Machine-learning estimates:

When TeIr2GeSi (space group I4mm, no. 107) is calculated with ML-PBEsol+SOC, the electron-phonon resistivity at 300 K is 25 μΩ-cm.
When Hf6Pb3C4 (space group P-6m2) is calculated with ML-r²SCAN, the electron-phonon resistivity at 300 K is 16 μΩ-cm.
When HfTa2ZnGe3 (space group Cm, no. 8) is calculated with ML-r²SCAN, the electron-phonon resistivity at 300 K is 44 μΩ-cm.
When Ru2Si (space group I4/mmm, no. 139) is calculated with ML-r²SCAN, the electron-phonon resistivity at 300 K is 15 μΩ-cm.
We ran ML-PBEsol+SOC on Nb2CuNi3 (space group Fmmm, no. 69) and found that its electron-phonon resistivity at 300 K is 23 μΩ-cm.
We ran ML-r²SCAN on PdSb3 (space group Im-3, no. 204) and found that its electron-phonon resistivity at 300 K is 49 μΩ-cm.
We ran ML-r²SCAN on CsZr7 (space group R-3m, no. 166) and found that its electron-phonon resistivity at 300 K is 96 μΩ-cm.
We ran ML-r²SCAN on Ca3Al2GeAs (space group Imm2, no. 44) and found that its electron-phonon resistivity at 300 K is 58 μΩ-cm.
When Sc3Ti6Ga8Au4 (space group Pc, no. 7) is calculated with ML-r²SCAN, the electron-phonon resistivity at 300 K is 108 μΩ-cm.
When TlSr2CuO5 (space group P4/mmm, no. 123) is calculated with ML-GGA-PBEsol, the electron-phonon resistivity at 300 K is 33 μΩ-cm.
When EuPdAs (space group P63/mmc, no. 194) is calculated with ML-PBEsol+SOC, the electron-phonon resistivity at 300 K is 38 μΩ-cm.
When TiSbO2 (space group Pm, no. 6) is calculated with ML-GGA-PBEsol, the electron-phonon resistivity at 300 K is 16 μΩ-cm.